Estimated by a model fitted to DFT

1. rutile SnO2 (P42/mnm), Sc on Sn's site next to interstitial K: ML-estimated HSE06 binding energy of the complex formed via Sc_Sn(0) + K_i(+1) → Sc_Sn–K_i(+1) 0.38 eV
2. tetragonal SrTiO3, Al on the Ti sublattice and K at a site normally held by Ti side by side: ML-estimated HSE06 neutral-state association energy 1.23 eV
3. silicon, nearest-neighbour pair of S at a site normally held by Si and a single Cr interstitial: surrogate HSE06 binding energy at E_F = mid-gap 0.9 eV
4. 3C-SiC (F-43m), complex of copper at a carbon site and indium in place of one silicon atom: estimated HSE06 Fermi-level-dependent binding energy at the conduction band's bottom -0.63 eV